Y₆ZnTe₅ (space group C2/m, no. 12) by ML-r²SCAN+rVV10 → ratio of absorption cross-section to particle volume for a small sphere suspended in water at wavelengths of 400 to 700 nm 18.1 μm²/μm³
Sr₂SbC (space group Cmcm, no. 63) by ML-r²SCAN+rVV10 → ratio of absorption cross-section to particle volume for a small sphere suspended in water at wavelengths of 400 to 700 nm 18.2 μm²/μm³
Tb₂Rh₃PdSb₄ (space group P4̄m2, no. 115) by ML-r2SCAN → ratio of absorption cross-section to particle volume for a small sphere suspended in water at wavelengths of 400 to 700 nm 18.6 μm²/μm³
Ca₂Mg₄AuBi (space group C2/m, no. 12) by ML-r2SCAN → ratio of absorption cross-section to particle volume for a small sphere suspended in water at wavelengths of 400 to 700 nm 18.5 μm²/μm³
Sr₂Ag₄GaIn₃ (space group P4̄m2, no. 115) by ML-r2SCAN → ratio of absorption cross-section to particle volume for a small sphere suspended in water at wavelengths of 400 to 700 nm 33.8 μm²/μm³
Ba3ZrPd8 (space group R3m) by ML-r2SCAN → ratio of absorption cross-section to particle volume for a small sphere suspended in water at wavelengths of 400 to 700 nm 14.2 μm²/μm³
La₂Te₄Al₃Si (space group I4/mmm, no. 139) by ML-r2SCAN → ratio of absorption cross-section to particle volume for a small sphere suspended in water at wavelengths of 400 to 700 nm 12.9 μm²/μm³
Zn₃CuAg₁₂GeSe (space group Pmm2, no. 25) by ML-r²SCAN+rVV10 → ratio of absorption cross-section to particle volume for a small sphere suspended in water at wavelengths of 400 to 700 nm 21.3 μm²/μm³
Zr₃Ga₅ (space group I4/mmm, no. 139) by ML-r2SCAN → ratio of absorption cross-section to particle volume for a small sphere suspended in water at wavelengths of 400 to 700 nm 11.1 μm²/μm³
Y₂CuRhRu₃Si₂ (space group P2/m, no. 10) by ML-r2SCAN → ratio of absorption cross-section to particle volume for a small sphere suspended in water at wavelengths of 400 to 700 nm 14.6 μm²/μm³
La₄AsSe₂S (space group Imma, no. 74) by ML-r²SCAN+rVV10 → ratio of absorption cross-section to particle volume for a small sphere suspended in water at wavelengths of 400 to 700 nm 14.2 μm²/μm³
WCo₂Rh (space group Amm2, no. 38) by ML-r2SCAN → ratio of absorption cross-section to particle volume for a small sphere suspended in water at wavelengths of 400 to 700 nm 6.71 μm²/μm³
Sc₄CoPd₃ (space group P4/mmm, no. 123) by ML-r2SCAN → ratio of absorption cross-section to particle volume for a small sphere suspended in water at wavelengths of 400 to 700 nm 24.5 μm²/μm³
RbTl₄Se₃ (space group P4/mmm, no. 123) by ML-r2SCAN → ratio of absorption cross-section to particle volume for a small sphere suspended in water at wavelengths of 400 to 700 nm 7.95 μm²/μm³
CaNi₂Al (space group P6₃/mmc, no. 194) by ML-r²SCAN+rVV10 → ratio of absorption cross-section to particle volume for a small sphere suspended in water at wavelengths of 400 to 700 nm 24.3 μm²/μm³
CoNiMo₄Se₂ (space group C2/m, no. 12) by ML-r2SCAN → ratio of absorption cross-section to particle volume for a small sphere suspended in water at wavelengths of 400 to 700 nm 9.9 μm²/μm³